Machine-learning estimates for known or invented materials:

compound & symmetry & theory & result \\
\hline
Ca5Si2Te2 & Cmce & ML-r2SCAN+rVV10 shifted to the HSE06 gap & double refraction for 589 nm light 0.35 \\
Ta2Sn4Sb3As6P3 & Pmmm, no. 47 & ML-r2SCAN+rVV10 & D(EF) 0.293 per eV per atom \\
La6RhIr2Ti & R3 & ML-DFT (r2SCAN) & imaginary permittivity ε″ at 633 nm 16.2 \\
In7Ga3Si2O19 & P-1, no. 2 & ML-DFT (r2SCAN) & electron DOS effective mass 0.28 mₑ \\
Sc2O2(SO4) & C2/c & ML-DFT (r2SCAN) & upper limit of the phonon spectrum 1232 cm^-1 \\
Si10H12Br2Se2 & P-1, no. 2 & ML-r2SCAN+SOC & linear-in-k valence-band spin-splitting parameter 0.0000 eV Å \\
BaTcH9 & P63/mmc, no. 194 & ML-DFT (r2SCAN) & vib. free energy (600 K) 110 meV atom⁻¹ \\
Zn3In3Cu10Rh4 & I4/mmm, no. 139 & ML-DFT (r2SCAN) & spin-orbit-corrected cohesive energy E_coh 3.71 eV atom⁻¹ \\